Surrogate-model predictions

1. P63mc CdBr2(0001) on F-43m GaN(111)A: surrogate r²SCAN+rVV10 work of separation 0.88 J/m²
2. film of rhombohedral GeTe (11$\bar{2}$0) on ScTaO$_4$ (110): surrogate r²SCAN+rVV10 work of separation 0.46 J/m²
3. P63/mmc CrSb(10-10) on R-3m Bi3Se4(0001): surrogate r²SCAN+rVV10 work of separation 0.77 J/m²
4. Pnnm FeP2(101) on Pnma SrHfO3(010): surrogate r²SCAN+rVV10 work of separation 1.76 J/m²
5. film of ZrB$_{12}$ (100) on Ca$_2$Sn (001): surrogate r²SCAN+rVV10 (remark: this method failed a lab check: work of separation) work of separation 2.08 J/m²
6. film of TiRu (100) on HfPdSn (100): surrogate r²SCAN+rVV10 (remark: this method failed a lab check: work of separation) work of separation 4.84 J/m²
7. film of PtGe$_2$ (010) on Ti$_3$Al (0001): surrogate r²SCAN+rVV10 work of separation 3.21 J/m²
8. film of MgCu$_2$ (111) on PdSi (101): surrogate r²SCAN+rVV10 work of separation 2.8 J/m²
9. film of AlB2-type YSi$_2$ (10$\bar{1}$0) on La$_2$O$_2$Te (101): surrogate r²SCAN+rVV10 (remark: this method failed a lab check: work of separation) work of separation 0.6 J/m²
10. film of PtSi (101) on Rh (111): surrogate r²SCAN+rVV10 work of separation 3.77 J/m²
11. film of MgAg (111) on Li$_3$Sb (111): surrogate r²SCAN+rVV10 (remark: this method failed a lab check: work of separation) work of separation 1.35 J/m²
12. I4/mcm Zr2Si(001) on R-3m Ba3P2O8(0001): surrogate r²SCAN+rVV10 (remark: this method failed a lab check: work of separation) work of separation 0.71 J/m²
13. film of Mo$_3$Al$_2$C (100) on Zr$_5$Te$_6$ (11$\bar{2}$0): surrogate r²SCAN+rVV10 work of separation 3.22 J/m²
14. film of YGe$_3$ (010) on Y$_2$C$_3$ (110): surrogate r²SCAN+rVV10 work of separation 2.28 J/m²
15. F-43m ScAuSn(110) on Pnnm OsSb2(110): surrogate r²SCAN+rVV10 work of separation 1.81 J/m²
16. film of Ag$_2$O$_3$ (010) on CaMoO$_4$ (001): surrogate r²SCAN+rVV10 work of separation 1.07 J/m²